Surrogate-model predictions

4H-SiC, nearest-neighbor pair of a nitrogen atom occupying a carbon site and hafnium substituting for silicon | ML-estimated HSE06 | complex binding energy for total charge +1: 0.56 eV
monoclinic HfO2, complex of Al substituting for Hf and Te on the O site | ML-estimated HSE06 (remark: shallow levels aren't counted) | location of ε(+5/+3) above the valence band edge: 1.12 eV
wurtzite AlN, Sn-on-Al substitution adjacent to substitutional W on the Al site | ML-HSE06 (remark: shallow levels aren't counted) | +2/+1 thermodynamic level (from VBM): 3.39 eV
anatase TiO2, 1NN complex of the Fe_Ti substitutional defect with Lu on the Ti sublattice | ML-estimated HSE06 | pair binding energy for a Fermi level at mid-gap: -0.06 eV
monoclinic ZrO2, one Ta atom in place of a host Zr atom as a nearest neighbour of N at an interstitial site | ML-estimated HSE06 (remark: shallow levels aren't counted) | position of the +5/+4 level above the VBM: 0.11 eV
C (space group Fd-3m), Al occupying one C site and the Pd-on-C substitution side by side | ML-predicted HSE06 (remark: shallow levels aren't counted) | location of ε(-2/-3) above the valence band edge: 5.05 eV
wurtzite GaN (space group P63mc), B on Ga's site next to interstitial O | ML-estimated HSE06 | binding energy (positive if they attract) (Fermi level at the valence band's top): 1.29 eV
rock-salt MgO, vacancy left by a missing Mg atom as a nearest neighbour of the Cl_i defect | ML-predicted HSE06 (remark: shallow levels aren't counted) | thermodynamic +1/0 level above the valence band: 0.63 eV
silicon, Ti substituting for Si paired with Na at an interstitial site at nearest-neighbour distance | ML-estimated HSE06 | defect-pair binding energy for Ti_Si(0) + Na_i(+1) → Ti_Si–Na_i(+1): 0.18 eV
InGaZnO4 (space group P2/m), N_O-Nb_Ga complex, an ordered alloy | surrogate HSE06 | binding energy for N_O(0) + Nb_Ga(+2) → N_O–Nb_Ga(+2): -0.16 eV
zinc-blende AlAs, W occupying one Al site as a nearest neighbour of the Te-on-As substitution | ML-predicted HSE06 (remark: shallow levels aren't counted) | +1/0 ionization level above the VBM: 1.41 eV
Al2O3 (space group R-3c), +2 state of Cr(i), corundum | ML-estimated HSE06 | activation energy for migration: 3.86 eV